Machine-learning estimates, not calculations

estimated r2SCAN+rVV10 run on Ir (001)/α-cristobalite-type SiO2 (111) (remark: this method failed a lab check: a work of adhesion's change between two substrates) finished: work of separation = 1.04 J/m²
estimated r2SCAN+rVV10 run on film of cubic Laves phase NdMg2 (111) on face-centered cubic Au (111) finished: work of separation = 2.79 J/m²
estimated r2SCAN+rVV10 run on film of hexagonal NbSe2 (0001) on tetragonal TaO2 (101) finished: work of separation = 1.24 J/m²
estimated r2SCAN+rVV10 run on film of cubic ScPt3 (111) on hexagonal Dy (0001) finished: work of separation = 3.84 J/m²